Surrogate-model predictions for real and hypothetical materials (not calculations):

F5GaIn2 (space group No. 15), H_i, Δμ at the growth limit of lowest defect ΔHf by ML-r²SCAN+rVV10 with HSE06 band edges (remark: further charges may be stable) → E_form (EF at midgap) 1.31 eV
K2Li14O14Pb3 (space group No. 71), N_O, Δμ at the growth limit of lowest defect ΔHf by ML-r²SCAN with HSE06 band edges (remark: further charges may be stable) → E_form (EF at midgap) 4.71 eV
BeMg2N2 (space group No. 139), Sc_Be, Δμ at the growth limit of lowest defect ΔHf by ML-r²SCAN with HSE06 band edges (remark: further charges may be stable) → E_form (EF at midgap) 1.97 eV
Bi8CsHgSr14 (space group No. 129), Bi_Sr, Δμ at the growth limit of lowest defect ΔHf by ML-r²SCAN with HSE06 band edges (remark: further charges may be stable) → E_form (EF at midgap) 1.63 eV
B4C (space group #8), Mn on the C site by an ML model of the study of a defect (r²SCAN, against HSE06's band edges) (remark: further charges may be stable) → defect formation energy for a midgap Fermi level, minimized over the allowed atomic chemical potentials 3.99 eV
BiLuO3 (space group No. 15), Zn_Bi, Δμ at the growth limit of lowest defect ΔHf by ML-r²SCAN with HSE06 band edges (remark: further charges may be stable) → E_form (EF at midgap) 0.99 eV
tricalcium diarsenide (space group No. 137), Eu_Ca by an ML model of the study of a defect (r²SCAN, against HSE06's band edges, with one trapped carrier's self-interaction removed) (remark: further charges may be stable) → defect formation energy for a midgap Fermi level, minimized over the allowed atomic chemical potentials 0.33 eV
TmAgSe2 (space group #19), Pb on the Tm site, in the growth limit that most favours this defect by ML-r²SCAN with HSE06 band edges (remark: further charges may be stable) → E_form (EF at midgap) -0.13 eV
Hg2SeTe2Zn (space group No. 36), V_Se, Δμ at the growth limit of lowest defect ΔHf by ML-r²SCAN+rVV10 with HSE06 band edges (remark: further charges may be stable) → E_form (EF at midgap) 1.08 eV
K4O5S2V2 (space group No. 12), v_K, Δμ at the growth limit of lowest defect ΔHf by ML-r²SCAN with HSE06 band edges (remark: further charges may be stable) → E_form (EF at midgap) 0.78 eV
ordered In0.5Ga0.5As (space group No. 115), N_As, Δμ at the growth limit of lowest defect ΔHf by ML-r²SCAN+rVV10 with HSE06 band edges (remark: further charges may be stable) → E_form (EF at midgap) 1.74 eV
yttrium aluminium borate (space group No. 155), Al_Y, Δμ at the growth limit of lowest defect ΔHf by ML-r²SCAN with HSE06 band edges (remark: further charges may be stable) → E_form (EF at midgap) 1.94 eV
HgInLiS6Zn3 (space group No. 6), Ru_Zn by an ML model of the study of a defect (r²SCAN, against HSE06's band edges) (remark: further charges may be stable) → defect formation energy for a midgap Fermi level, minimized over the allowed atomic chemical potentials 1.98 eV
As3Ge3Rb (space group No. 62), V_Rb, Δμ at the growth limit of lowest defect ΔHf by ML-r²SCAN+rVV10 with HSE06 band edges (remark: further charges may be stable) → E_form (EF at midgap) 0.27 eV
OSnSr3 (space group No. 166), H_i by an ML model of the study of a defect (r²SCAN, against HSE06's band edges) (remark: further charges may be stable) → defect formation energy for a midgap Fermi level, minimized over the allowed atomic chemical potentials 0.68 eV
As9Li3Si4Sn2 (space group No. 36), V_Si, Δμ at the growth limit of lowest defect ΔHf by ML-r²SCAN with HSE06 band edges (remark: further charges may be stable) → E_form (EF at midgap) 1.17 eV